# Properties predicted by machine learning for possibly hypothetical materials

[ML-r²SCAN+rVV10 with HSE06 band edges] LiF(100) [Fm-3m] on Ba2CaWO6(110) [I4/m]: valence offset (film less substrate) = -2.97 eV
[ML-r²SCAN+rVV10 with HSE06 band edges] SiO2(110) [I-42d] on SiGe(110) [F-43m], fit 2: valence offset (film less substrate) = -4.68 eV
[ML-r²SCAN+rVV10 with HSE06 band edges] MoO3(100) [Pnma] on AgYTe2(001) [P-42_1m]: valence offset (film less substrate) = -2.82 eV
[ML-r²SCAN+rVV10 with HSE06 band edges] Fm-3m SrF2(110) on F-43m Li2AgSb(110): valence offset (film less substrate) = -6.92 eV